Surrogate-model predictions

Within ML-HSE06, the (Ca_Si + Zr_Si) complex in alpha-quartz SiO2 in P3221 (remark: shallow levels aren't counted) is found to have a (+1/0) thermodynamic transition level above the valence band edge of 0.65 eV.
Within estimated r2SCAN, V_Si-mediated Ba_Si diffusion in diamond-cubic Si in Fd-3m (doubly positive) is found to have a migration barrier of 2.58 eV.